Properties predicted by machine learning for materials that may not exist (not calculations)

ZrO2 covered by crystalline AuMo, with 2 O/nm² at the interface by ML-r2SCAN (remark: a learned potential made the glass) -> unrelaxed work of separation 2.31 J/m²